Formula  Symmetry  Functional  Formation enthalpy with spin-orbit coupling [eV per atom]
Ti2S3  P-1  ML-r2SCAN+rVV10  -1.63